# Properties predicted by machine learning for real and hypothetical materials (not first-principles results)

Crystal  Method  Remark  Result
non-crystalline As12Ge23S65  ML-r²SCAN+D3  a learned potential made the glass  formation energy -0.21 eV/atom
In0.5Al0.5As0.3125P0.6875/tin interface (substrate: Si0.75Ge0.25(110))  ML-HSE06 + spin-orbit coupling  this method failed a lab check  hole barrier from the first layer into the second -1.17 eV